Estimated by a model fitted to DFT

Mg on Hf's site next to Na on Hf's site in monoclinic HfO2 (P21/c) was studied in estimated HSE06, where its fixed-charge binding energy (q = 0) equals 1.16 eV.